# Neural-network predictions for possibly hypothetical materials (not calculations)

ML-r2SCAN+rVV10 run on orthorhombic CrB4 (101)/cubic Cu3NbSe4 (100) interface (remark: this method failed a lab check) finished: work of separation = 0.9 J m-2
ML-r2SCAN+rVV10 run on tetragonal Ni3P (110)/orthorhombic Ta5B6 (111) interface (remark: this method failed a lab check) finished: work of separation = 3.8 J m-2
ML-r2SCAN+rVV10 run on orthorhombic LaAsTe (100)/rhombohedral Al2O3 (0001) interface (remark: this method failed a lab check) finished: work of separation = 1.5 J m-2
ML-r2SCAN+rVV10 run on trigonal SrZn2As2 (0001)/cubic Cs2PtCl6 (100) interface (remark: this method failed a lab check) finished: work of separation = 0.2 J m-2
ML-r2SCAN+rVV10 run on tetragonal V5Si3 (110)/rhombohedral AgScO2 (0001) interface (remark: this method failed a lab check) finished: work of separation = 2.9 J m-2
ML-r2SCAN+rVV10 run on cubic Au (111)/orthorhombic Ag2GeS3 (010) interface (remark: this method failed a lab check) finished: work of separation = 1.1 J m-2
ML-r2SCAN+rVV10 run on hexagonal WN (0001)/orthorhombic BaCO3 (001) interface (remark: this method failed a lab check) finished: work of separation = 0.8 J m-2
ML-r2SCAN+rVV10 run on rhombohedral MgAl2Se4 (0001)/TiSi2 (010) (Fddd) interface (remark: this method failed a lab check) finished: work of separation = 0.3 J m-2
ML-r2SCAN+rVV10 run on I4/mmm In(001) on P-3m1 Tm2O2S(0001) (remark: this method failed a lab check) finished: work of separation = 0.5 J m-2
ML-r2SCAN+rVV10 run on trigonal CaZn2As2 (0001)/orthorhombic Ba2PdF6 (100) interface (remark: this method failed a lab check) finished: work of separation = 0.6 J m-2
ML-r2SCAN+rVV10 run on cubic NbN (100)/tetragonal MnGa (001) interface (remark: this method failed a lab check) finished: work of separation = 2.5 J m-2
ML-r2SCAN+rVV10 run on cubic V (111)/hexagonal ZnO (10-10) interface (remark: this method failed a lab check) finished: work of separation = 3.0 J m-2
ML-r2SCAN+rVV10 run on hexagonal La (0001)/cubic LaSe (100) interface (remark: this method failed a lab check) finished: work of separation = 1.3 J m-2
ML-r2SCAN+rVV10 run on cubic Ag (100)/hexagonal Ni3N (0001) interface (remark: this method failed a lab check) finished: work of separation = 3.0 J m-2
ML-r2SCAN+rVV10 run on tetragonal Dy2O2Te (103)/cubic C (100) interface (remark: this method failed a lab check) finished: work of separation = 1.8 J m-2
ML-r2SCAN+rVV10 run on P-3m1 TiSe2(0001) on F-43m GaSb(110) (remark: this method failed a lab check) finished: work of separation = 0.2 J m-2
ML-r2SCAN+rVV10 run on tetragonal Sn (110)/cubic TiRu (100) interface (remark: this method failed a lab check) finished: work of separation = 3.5 J m-2
ML-r2SCAN+rVV10 run on monoclinic Cu2GeS3 (010)/tetragonal NbP (001) interface (remark: this method failed a lab check) finished: work of separation = 3.0 J m-2
ML-r2SCAN+rVV10 run on monoclinic La2SiO5 (100)/cubic PtP2 (110) interface (remark: this method failed a lab check) finished: work of separation = 0.9 J m-2
ML-r2SCAN+rVV10 run on Fm-3m Mg2Sn(111) on C2/m Ga2O3(100) (remark: this method failed a lab check) finished: work of separation = 0.8 J m-2
ML-r2SCAN+rVV10 run on tetragonal YPO4 (110)/cubic TiN (100) interface (remark: this method failed a lab check) finished: work of separation = 0.9 J m-2
ML-r2SCAN+rVV10 run on orthorhombic Ni2Si (100)/tetragonal InGaP2 (112) [zincblende (110)] interface (remark: this method failed a lab check) finished: work of separation = 2.3 J m-2
ML-r2SCAN+rVV10 run on hexagonal YCuO2 (11-22)/TiSi2 (001) (Fddd) interface, lattice match 3 (remark: this method failed a lab check) finished: work of separation = 2.0 J m-2
ML-r2SCAN+rVV10 run on cubic Nb3Au (100)/cubic Cu3NbSe4 (100) interface (remark: this method failed a lab check) finished: work of separation = 2.1 J m-2